# Values estimated by a neural network

At the ML-r²SCAN+rVV10 with HSE06 band edges level, the interface between Tl(0001) and Mg-terminated KMgF₃(001) shows an electron barrier of 4.1 eV.
According to ML-r²SCAN+rVV10 with HSE06 band edges, the interface between Sb(0001) and Zr-terminated CaZrO₃(010) has an electron barrier of 3.0 eV.
At the ML-r²SCAN+rVV10 with HSE06 band edges level, the interface between CuAu(101) and β-gallia-structured Al₂O₃(100) shows an electron barrier of 3.1 eV.
According to ML-r²SCAN+rVV10 with HSE06 band edges, the interface between Sb(0001) and Si₂N₂O(110) has an electron barrier of 4.3 eV.
At the ML-r²SCAN+rVV10 with HSE06 band edges level, the interface between Rh(001) and ScPO₄(100) shows an electron barrier of 2.5 eV.
At the ML-r²SCAN+rVV10 with HSE06 band edges level, the interface between TiAl(101) and BaO-terminated BaSnO₃(001) shows an electron barrier of -0.7 eV.
According to ML-r²SCAN+rVV10 with HSE06 band edges, the interface between Nb(110) and GaPO₄(011̄2) has an electron barrier of 2.3 eV.
According to ML-r²SCAN+rVV10 with HSE06 band edges, Ca(111) on LaScO3(100) (orthorhombic perovskite structure) has an electron barrier of 1.3 eV.
According to ML-r²SCAN+rVV10 with HSE06 band edges, the interface between Sn(100) and ZnGa₂O₄(001) has an electron barrier of 0.6 eV.
According to ML-r²SCAN+rVV10 with HSE06 band edges, the interface between Ni(111) and MgCO₃(101̄4) has an electron barrier of 2.7 eV.
According to ML-r²SCAN+rVV10 with HSE06 band edges, Ce(111) on CaZrO3(001) (orthorhombic perovskite structure) has an electron barrier of 0.9 eV.
According to ML-r²SCAN+rVV10 with HSE06 band edges, the interface between Cd(0001) and Zr-terminated CaZrO₃(010) has an electron barrier of 2.0 eV.